Machine-learning estimates, not calculations

carborundum (F4̄3m), diffusion of the H(Si)-V(Si) complex, 3C, charge state +1 by ML-estimated DFT-r2SCAN => migration barrier 4.18 eV
aluminium nitride, Mg-on-Al substitution adjacent to K in an interstitial position by ML-estimated DFT-HSE06 (remark: shallow levels aren't counted) => trap level Et − Ev (+/0) 0.26 eV
nickel monosilicide (Pnma), diffusion of the Cu(Si)-V(Si) complex, orthorhombic by surrogate DFT-r2SCAN => migration barrier 1.66 eV
HfO2 (Pca21), Br on O's site next to Si on Hf's site by ML-predicted DFT-HSE06 => complex binding energy (positive = bound) for Br(O)[+] + Si(Hf)[2-] ⇌ (Br(O)-Si(Hf))[-] 1.47 eV
beta-trisilicon tetranitride, Fe in an interstitial position adjacent to Li in an interstitial position by ML-estimated DFT-HSE06 (remark: shallow levels aren't counted) => trap level Et − Ev (2+/+) 2.24 eV
ceria (ceric oxide), C in an interstitial position adjacent to H in an interstitial position by surrogate DFT-HSE06 (remark: shallow levels aren't counted) => trap level Et − Ev (3+/+) 2.34 eV
gallium mononitride, Hf-on-Ga substitution adjacent to F in an interstitial position by ML-DFT-HSE06 (remark: shallow levels aren't counted) => trap level Et − Ev (2+/+) 0.21 eV
zinc monoxide, Br-on-O substitution adjacent to a Li-on-Zn substitution by estimated DFT-HSE06 => complex binding energy (positive = bound) for neutral defects 3.32 eV
cubic scandium sesquioxide (Ia3̄), scandium divacancy by ML-estimated DFT-HSE06 => complex binding energy (positive = bound) for n-type limit, EF = Ec -1.78 eV
c-boron nitride, F-on-N substitution adjacent to a Mo-on-B substitution by surrogate DFT-HSE06 (remark: shallow levels aren't counted) => trap level Et − Ev (0/-) 4.5 eV
rutile titanium(IV) oxide (P4₂/mnm), missing Ti atom adjacent to Na in an interstitial position by surrogate DFT-HSE06 => complex binding energy (positive = bound) for EF = Ev + Eg/2 -0.51 eV
yttrium oxide fluoride (R3̄m), diffusion of the La(Y)-V(Y) complex, rhombohedral, charge state -3 by ML-predicted DFT-HSE06 => migration barrier 3.13 eV
wurtzite beryllium monoxide (P6₃mc), Ba-on-Be substitution adjacent to C in an interstitial position by estimated DFT-HSE06 => complex binding energy (positive = bound) for Ba(Be)[0] + Cᵢ[4+] ⇌ (Ba(Be)-Cᵢ)[4+] 1.06 eV
β-gallium sesquioxide, Y-on-Ga substitution adjacent to N in an interstitial position by ML-estimated DFT-HSE06 (remark: shallow levels aren't counted) => trap level Et − Ev (0/-) 2.66 eV
zinc monoselenide, F-on-Se substitution adjacent to an In-on-Zn substitution by ML-estimated DFT-HSE06 => complex binding energy (positive = bound) for neutral defects 1.43 eV
tetragonal germanium(IV) oxide, Sb-on-Ge substitution adjacent to a Sc-on-Ge substitution by estimated DFT-HSE06 (remark: shallow levels aren't counted) => trap level Et − Ev (+/0) 0.21 eV
zircon-type hafnium(IV) silicate, B-on-Si substitution adjacent to a K-on-Hf substitution by ML-predicted DFT-HSE06 (remark: shallow levels aren't counted) => trap level Et − Ev (3-/4-) 3.02 eV
gallium monophosphide, Sr-on-Ga substitution adjacent to C in an interstitial position by ML-estimated DFT-HSE06 (remark: shallow levels aren't counted) => trap level Et − Ev (0/-) 1.04 eV
elemental silicon, Fe in an interstitial position adjacent to interstitial Si by ML-estimated DFT-HSE06 => complex binding energy (positive = bound) for Feᵢ[0] + Siᵢ[-] ⇌ (Feᵢ-Siᵢ)[-] 1.55 eV
diamond-cubic Ge (Fd-3m), Al on Ge's site next to Zn on Ge's site by estimated DFT-HSE06 => complex binding energy (positive = bound) for Al(Ge)[-] + Zn(Ge)[2-] + h⁺ ⇌ (Al(Ge)-Zn(Ge))[2-] -0.41 eV
yttrium(III) fluoride (Pnma), diffusion of the Te(F)-V(F) complex, orthorhombic, charge state -2 by estimated DFT-r2SCAN => migration barrier 2.19 eV
2H-moly disulfide (P6₃/mmc), Ni-on-Mo substitution adjacent to Na in an interstitial position by ML-DFT-HSE06 => complex binding energy (positive = bound) for Ni(Mo)[-] + Naᵢ[+] ⇌ (Ni(Mo)-Naᵢ)[0] 0.52 eV
monoclinic zirconium(IV) oxide, Sn-on-Zr substitution adjacent to Na in an interstitial position by surrogate DFT-HSE06 (remark: shallow levels aren't counted) => trap depth Ec − Et (+/-) 1.24 eV
diindium trioxide (Ia3̄), Ge diffusing interstitially, bixbyite, charge state 0 by surrogate DFT-r2SCAN => migration barrier 1.12 eV
alpha-aluminum(III) oxide (R3̄c), Na-on-Al substitution adjacent to a Sn-on-Al substitution by surrogate DFT-HSE06 (remark: shallow levels aren't counted) => trap level Et − Ev (2+/+) 0.3 eV
elemental ruthenium, diffusion of the O(Ru)-V(Ru) complex by ML-DFT-r2SCAN => migration barrier 1.53 eV
CaF2 (Fm-3m), Si migration by the interstitial mechanism, fluorite-type, charge +2 by surrogate DFT-HSE06 => migration barrier 1.72 eV
zinc-blende AlAs (F-43m), Be on Al's site next to interstitial Cl by ML-predicted DFT-HSE06 (remark: shallow levels aren't counted) => trap level Et − Ev (0/2-) 1.73 eV
romarchite (tin(II) oxide), W-on-Sn substitution adjacent to H in an interstitial position by ML-DFT-HSE06 (remark: shallow levels aren't counted) => trap level Et − Ev (3+/+) 0.19 eV
SrTiO3 (I4/mcm), F migration by the interstitial mechanism, tetragonal, charge +1 by ML-predicted DFT-r2SCAN => migration barrier 1.73 eV
ordered Hf₀.₅Zr₀.₅O₂ (Pc), W-on-Zr substitution adjacent to N in an interstitial position, an ordered alloy by ML-DFT-HSE06 => complex binding energy (positive = bound) for W(Zr)[2+] + Nᵢ[-] ⇌ (W(Zr)-Nᵢ)[+] 1.19 eV
ordered In₀.₅Ga₀.₅As (P4̄m2), Ru diffusing interstitially, ordered zinc-blende, charge state +4 by ML-estimated DFT-r2SCAN => migration barrier 1.28 eV